We used a machine-learned model to estimate what the named method would give for every value below; these are not calculations or measurements. Some random noise has been added.

The trap binding energy (last interstitial only, all species neutral, positive if trapped) obtained with ML-estimated HSE06 for one O atom in an interstitial position trapped by a complex of one vacancy and one Ge on adjoining lattice sites in silicon is about 2.67 eV.
ML-estimated HSE06 binding energy (separated minus paired, all defects neutral) for O substituting for Si with Mg occupying one Ge site as its nearest neighbour in SiGe, ordered as zinc blende (the real alloy is random): 3.3 eV.
System: the nearest-neighbour pair of one Ta atom in an interstitial position and Ta on the Si sublattice in SiGe, ordered as zinc blende (the real alloy is random); functional: ML-estimated HSE06; neutral binding energy (referenced to the two isolated neutral defects, positive if pairing is favoured): about 1.6 eV.
ML-estimated HSE06 | silicon containing the S interstitial attached to a vacant site bordered by two Mg in substitutional positions | sequential binding energy (energy with which the preformed neutral cluster holds one further neutral interstitial) | about 5.23 eV
The ML-estimated HSE06 prediction for the neutral complex binding energy of a pair of adjacent defects in germanium comprising B at an interstitial site and an extra N atom between lattice sites is 3.16 eV.
The stepwise interstitial binding energy that ML-estimated HSE06 assigns to silicon containing the Zr_i defect attached to a vacancy decorated with two S on adjacent substitutional sites (remark: all defects neutral) is 2.66 eV.
With exchange and correlation described by ML-estimated HSE06, the neutral complex binding energy for the 1NN complex of the Y-on-Si substitution with one Mo atom in place of a host Si atom in silicon is 2.9 eV.
